A fitted model's guesses for known or invented materials:

With ML-r²SCAN+rVV10, we obtain for NaGaSnAs2 in R3m, no. 160 (temperature: 300) a mean lattice thermal conductivity with one isotope of each element at 300 K by the Boltzmann equation in r2SCAN of 4 W/(m K).